Predictions of a model fitted to DFT for materials that may not exist (not first-principles results).

Q: What does ML-r²SCAN give for BiNi2Mg8 (C2/m, #12)?
A: The interband imaginary permittivity ε″ at 3 eV is 11.4.